Crystal & Functional & Remark & Interfacial cleavage energy [J/m^2] \\
\hline
Fe(110) on Ga-ended Ti2GaC(0001) (211 MAX structure) & ML-r²SCAN+rVV10 & this method failed a lab check & 3.85 \\
Ag (111)/CaMoO$_4$ (001) interface & ML-r²SCAN+rVV10 & this method failed a lab check & 0.48 \\
Fe(110) on PtCoO2(01−12) (delafossite structure) & ML-r²SCAN+rVV10 & this method failed a lab check & 3.28 \\
Pd (001)/Y$_2$SiO$_5$ (001) interface & ML-r²SCAN+rVV10 & this method failed a lab check & 1.18 \\
Mg (0001)/corundum-type Ga$_2$O$_3$ (0001) interface & ML-r²SCAN+rVV10 & this method failed a lab check & 1.72 \\
Au (001)/Mg-terminated KMgF$_3$ (001) interface & ML-r²SCAN+rVV10 & this method failed a lab check & 0.50 \\
CuPd (110)/NaF (001) interface & ML-r²SCAN+rVV10 & this method failed a lab check & 0.46 \\
Rh (111)/Ta-terminated tungsten carbide-type TaN (10$\bar{1}$1) interface & ML-r²SCAN+rVV10 & this method failed a lab check & 5.36 \\